Machine-learning estimates, not calculations

{"compound": "rhombohedral ZnSnF6(01-12)/trigonal GaPO4(0001) stack", "method": "ML-predicted r2SCAN+rVV10", "work of interfacial separation [J m⁻²]": 0.77}
{"compound": "P21/m NbSe3(001) on P-3m1 Ge2As2Te5(0001)", "method": "ML-predicted r2SCAN+rVV10", "remark": "this method failed a lab check: work of separation", "work of interfacial separation [J m⁻²]": 0.32}
{"compound": "R-3m Sr3V2O8(0001) on P63/mmc GaS(0001)", "method": "ML-predicted r2SCAN+rVV10", "work of interfacial separation [J m⁻²]": 0.3}
{"compound": "hexagonal Mg(0001)/monoclinic GaTe(20-1) stack", "method": "ML-predicted r2SCAN+rVV10", "remark": "this method failed a lab check: work of separation", "work of interfacial separation [J m⁻²]": 0.28}
{"compound": "cubic ZrB12(100)/orthorhombic NiGe(001) stack", "method": "ML-predicted r2SCAN+rVV10", "work of interfacial separation [J m⁻²]": 2.73}
{"compound": "P-6m2 WC(11-20) on I4/mcm Zr2Si(101)", "method": "ML-predicted r2SCAN+rVV10", "work of interfacial separation [J m⁻²]": 3.91}
{"compound": "Cmcm Pd3S(001) on P-6m2 WC(11-20)", "method": "ML-predicted r2SCAN+rVV10", "work of interfacial separation [J m⁻²]": 3.4}
{"compound": "bcc K(110)/rhombohedral KLaS2(10-14) stack", "method": "ML-predicted r2SCAN+rVV10", "remark": "this method failed a lab check: work of separation", "work of interfacial separation [J m⁻²]": 0.33}
{"compound": "orthorhombic CaSO4(001)/trigonal HfS2(0001) stack", "method": "ML-predicted r2SCAN+rVV10", "work of interfacial separation [J m⁻²]": 0.23}
{"compound": "R-3m Ti5Al2C3(0001) on P63/mmc Ru(0001)", "method": "ML-predicted r2SCAN+rVV10", "work of interfacial separation [J m⁻²]": 5.45}
{"compound": "Fm-3m Co2FeAl(111) on Pm-3m LiTl(100)", "method": "ML-predicted r2SCAN+rVV10", "work of interfacial separation [J m⁻²]": 2.45}
{"compound": "trigonal SrMg2As2(0001)/orthorhombic Ag2GeS3(010) stack", "method": "ML-predicted r2SCAN+rVV10", "work of interfacial separation [J m⁻²]": 0.89}
{"compound": "anti-ThCr2Si2-type Gd2BiO2(001)/perovskite CaSnO3(010) stack", "method": "ML-predicted r2SCAN+rVV10", "remark": "this method failed a lab check: work of separation", "work of interfacial separation [J m⁻²]": 3.31}
{"compound": "Fm-3m CoSi2(110) on Cmce LaOS(201)", "method": "ML-predicted r2SCAN+rVV10", "remark": "this method failed a lab check: work of separation", "work of interfacial separation [J m⁻²]": 1.31}
{"compound": "hexagonal Ta3AlC2(0001)/bcc Ra(100) stack", "method": "ML-predicted r2SCAN+rVV10", "work of interfacial separation [J m⁻²]": 1.44}
{"compound": "L12 NbRh3(100)/cubic CaF2(111) stack", "method": "ML-predicted r2SCAN+rVV10", "remark": "this method failed a lab check: work of separation", "work of interfacial separation [J m⁻²]": 0.72}